# Approximate values from a learned model for materials that may not exist (not first-principles results)

When a-Si0.59C0.41 (density 2.241 g/cm³) is calculated with ML-r²SCAN+rVV10 (remark: a learned potential made the glass; the potential biases the coordination), the ⟨CN⟩ is 4. We ran ML-r²SCAN+rVV10 on a-As4In4Se4Te88 (remark: a learned potential made the glass) and found that its ⟨CN⟩ is 2.